Surrogate-model predictions

According to estimated HSE06, the S_N-V_Ga pair in wurtzite GaN [P63mc] has a binding energy (positive if they attract) (S_N(+1) + v_Ga(0) → S_N–v_Ga(+1)) of 1.83 eV.